BaZnCl₄ (I4₁/a) by ML-r2SCAN → electronic permittivity by r2SCAN 2.98
ZnTiO₃(10−14)–CuZn(110) interface by ML-r2SCAN+rVV10 with HSE06 band edges → electron barrier 1.29 eV
Hf8Cu4PdRh3 (P4/mmm) by ML-r2SCAN → plasma frequency 3.86 eV
amorphous Nb2O5 on monolayer WS2 by ML-r2SCAN with hybrid band edges (remark: a learned potential made the glass; this method failed a lab check) → electron barrier -0.10 eV
amorphous B69Si31 oxide by ML-r2SCAN with HSE06's shift (remark: a learned potential made the glass; this method failed a lab check) → estimated Tauc gap 8.11 eV
CNAS (Ca₃Al₃NbSi₂O₁₄), In_Al by ML-r2SCAN with HSE06 band edges (remark: further charges may be stable) → transition level above valence band (+1/0) 1.20 eV
BaGe₆/O-terminated diamond(111) Schottky junction by ML-r2SCAN with HSE06 band edges (remark: this method failed a lab check) → electron barrier 3.96 eV
ML SnSe on a Tl(0001) electrode by ML-r2SCAN+rVV10 with HSE06 band edges (remark: this method failed a lab check) → electron barrier 0.46 eV